Properties predicted by machine learning for possibly hypothetical materials:

[ML-r2SCAN+rVV10] 2L-TaFeTe₃ (remark: this method failed a lab check): work of separation = 0.33 J/m²
[ML-r2SCAN] Zr₃HfK₂N₆ (Cmc2₁): bulk modulus = 136 GPa
[ML-r2SCAN+D3] Ge₂₂Se₅₈S₂₀ glass (remark: a learned potential made the glass): formation energy = -0.1 eV/atom
[ML-r2SCAN] Fe3SnGe2 (P6/mmm): phonon-limited resistivity at 300 K = 48 μΩ cm
[ML-r2SCAN] GdPt5Sb (R-3), (11-20) surface: work function = 4.6 eV
[ML-r2SCAN] GaN(000-1) with a ZrW₂ overlayer: interface energy = -0.8 J/m²
[ML-r2SCAN+rVV10 with HSE06 band edges] Ru(10-11)/WS₂ monolayer contact (remark: this method failed a lab check): electron barrier = 0.9 eV
[ML-r2SCAN+rVV10 with HSE06 band edges] RuAl₂(001)/NiO(100) heterostructure: valence offset (film less substrate) = 2.5 eV
[ML-r2SCAN+rVV10] HgTl₂Te₂(100) slab (Pbam): ionization energy = 4.3 eV
[ML-r2SCAN] AuSr₂P (R-3m), T = 300 K: isotopically pure lattice thermal conductivity = 1.6 W/(m K)
[ML-HSE06] Na2Pd2GeS4 (C2/m): estimated band gap = 0.6 eV
[ML-r2SCAN] Rh₁₂Ag₈In₃₀Sr₅ (R3m): estimated band gap = 0.0 eV
[ML-r2SCAN] W (P6₃/mmc), single tin impurity atom: heat of solution from its element = 1.9 eV
[ML-r2SCAN] Bi₆AgLiSe₁₀ (C2/c): estimated band gap = 0.8 eV
[ML-r2SCAN] ScY₂Se₃ (P-3m1): estimated band gap = 0.0 eV
[ML-r2SCAN] InAs(110) with a NbN overlayer: interface energy = 0.7 J/m²